- tetragonal CoNi₂InC (cobalt nickel indium carbide) (space group P4/mmm): ML-DFT-r2SCAN largest principal value of ωp 3.62 eV
- CsK7Ta8O24 (space group Amm2): ML-DFT-r2SCAN vibrational free energy F_vib at T = 100 K 56.7 meV per atom